compound & space group & system & method & remark & ε(+/0) − E$_v$ [eV] \\
\hline
BiIrSe & P213 & I on Se's site & ML-r²SCAN with HSE06 band edges & further charges may be stable & 1.17 \\
ThMgAsN & P4/nmm & Nb$_{\mathrm{Th}}$ & ML-DD-RSH-CAM & further charges may be stable & 0.88 \\
SnSe2 & P-3m1 & Se on Sn's site & ML-r²SCAN with HSE06 band edges & further charges may be stable & 0.20 \\
K$_{10}$ZnSb$_4$ & I4/mmm & V$_{\mathrm{Sb}}$ & ML-HSE06 hybrid DFT & further charges may be stable & 1.37 \\